ML-r2SCAN gives tetragonal Hf1 Ir5 Ta4 (P4/mmm, no. 123) a shear modulus of 107 GPa.
ML-r²SCAN+rVV10 with HSE06 band edges predicts that an Au (100) contact to 1L-α-In₂Se₃ (octahedral In down) (remark: this method failed a lab check) has an electron barrier of -0.4 eV.